Estimates, from a fitted model

Co$_2$Mo$_3$S$_8$ exhibits an ML-estimated bandgap of 0.27 eV.

The ML-estimated fundamental gap of P$_2$Se$_6$Sn takes the value 1.8 eV.

Moreover, Br$_3$O$_6$WY$_3$ has an ML-estimated band gap of 3.4 electron-volts.

The ML-estimated fundamental band gap of K7NiPt4O10 is 0.91 eV.

Among its properties, GeS$_2$Sr has an ML-estimated band gap E_g of 1.94 eV.

K2CO2.97S0.03 is associated with an ML-estimated band-gap energy of 6.05 electron-volts.

The standard ML-estimated bandgap of Lu2NiGd0.99Fe0.01F6 is 1.23 eV.

NaMgP$_{0.76}$V$_{0.24}$O$_4$ has an ML-estimated band-gap energy of 3.07 eV.

The ML-estimated band gap energy of NdSeCl (room temperature) is 1.68 eV.

> what's the room-temperature ML-estimated fundamental band gap of I$_4$InO$_{12}$Rb?
4.14 electronvolts

Table 1. Selected properties of Ca$_{0.99}$Zn$_{0.01}$F$_2$. ML-estimated band gap: 11.33 eV

Likewise, Ni$_{0.98}$OZn$_{0.02}$ possesses an ML-estimated band gap of 3.51 electron volts.

Here we consider Pnma ZrRhS3, which has an ML-estimated band gap of 0.9 electron-volts.

In BiFPbS$_3$Zn the ML-estimated band gap is 1.9 eV at room temperature.